Approximate values from a learned model for real and hypothetical materials.

We ran ML-DFT-r2SCAN on Nb4InC2S (P-6m2) and found that its interband ε2 (1 eV) is 41.
We ran ML-DFT-r2SCAN on LiCu4(AsO4)3 (C2/c) and found that its elastic constant (C11) is 150 GPa.
We ran ML-DFT-r2SCAN on Ba₂AsO₃N (Pnma) and found that its electron Frohlich coupling is 3.2.
We ran ML-r2SCAN+rVV10 on La4SiAs2Se (Amm2) and found that its sunlight absorbed by an opaque piece is 64 %.
When ZrTcAl (P4/mmm) is calculated with ML-DFT-r2SCAN, the net magnetic moment is 0.00 μB per atom.
When SrLaPtAu (Amm2) is calculated with ML-DFT-r2SCAN, the plasmonic quality −ε1/ε2 at 633 nm is 0.0.
We ran ML-DFT-r2SCAN on SrLa₂Sc₃Sn₄Pd₇ (I4/m) and found that its resistivity times mean free path along best axis is 19 ×10⁻¹⁶ Ω m².
When Ca₂MnWO₆ (P2₁/c) is calculated with ML-r2SCAN+U and HSE06, the birefringence is 0.03.
When the (11-20) surface of La3BiSe3 (R3c) is calculated with ML-r2SCAN+rVV10, the tensile surface stress averaged over directions is 0.5 N/m.
We ran ML-PBEsol+U on Ag₃V₂O₇ (Imma) and found that its strongest infrared line's intensity is 3972 km/mol.
We ran ML-DFT-r2SCAN on La2Ti4O11 (C2/c) and found that its highest longitudinal phonon frequency at gamma is 847 cm-1.
When BaPo (Fm-3m) is calculated with ML-DD-r2SCANH with spin-orbit coupling, the excess of the least direct gap over the band gap by DD-r2SCANH is 0.30 eV.